However they are worded, all statements below give machine-learned estimates of the named method's results, not calculations or measurements. Some random noise has been added.

The table lists the ML-predicted r2SCAN relaxed work of separation (cost per unit area of detaching the film, with the impurity on the more favourable face) for the Ag(111)-on-Hf-ended aluminium diboride-type HfB2(0001) interface carrying 1.0e15 atoms/cm² of Cl (remark: not checked against measurements) as about 0.0 J/m².
For S at an interstitial site at the Ir/Si(001) interface (remark: an idealized interface), we find the ML-predicted r2SCAN bulk-to-interface transfer energy (dopant energy at the best interface site minus that in the semiconductor) to be about -2.4 eV.
For substitutional Ge on the Ce site immediately neighbouring a single Sb atom replacing O in fluorite CeO2, we find the ML-predicted HSE06 neutral binding energy (referenced to the two isolated neutral defects, positive if pairing is favoured) to be 5.83 eV.
In ML-predicted r2SCAN, the interface segregation energy (lowest-energy interface site minus semiconductor bulk site) associated with a substitutional Al atom where amorphous Al0.7Ca0.3O1.35 meets SiGe3(001) (remark: an idealized interface; a learned potential made the glass) is -0.3 eV.
ML-predicted r2SCAN | interstitial Sc at the interface of SiGe(001) with an overlayer of Er5Si3 (Mn5Si3 type) (remark: an idealized interface) | interface segregation energy (lowest-energy interface site minus semiconductor bulk site) | -2.5 eV
